a-HfSiLaOxNy (Hf:Si:La = 48:43:9, O:N = 88:12) / ML-r²SCAN with HSE06's shift (remark: a learned potential made the glass; this method failed a lab check) / predicted E_Tauc 4.88 eV
ZnMg3KF12 [I4/mmm] / ML-r²SCAN / predicted bandgap energy 0.00 eV
Ga2LaNa3O6 [P-1] / ML-HSE06 / high-frequency dielectric constant 2.92
Ce3Ba2S8 [C2/m] / ML-HSE06 / predicted bandgap energy 2.18 eV
InCo5Mg6 [Immm] / ML-r²SCAN / plasma frequency 2.96 eV
Tl2WO4 [P-1], interstitial H / ML-HSE06 (remark: further charges may be stable) / (+/0) level relative to the valence band maximum 2.71 eV
Cr4Ti3La3Ca3BaO21 [Cc], Zr_La, at the allowed chemical potentials that minimize its formation energy / ML-r²SCAN with HSE06 band edges (remark: further charges may be stable) / defect formation enthalpy with the Fermi energy at midgap 0.84 eV
MnCaF4 [P4/nbm], 300 K / ML-r²SCAN+U / kL (no isotope scattering) 3.7 W/m·K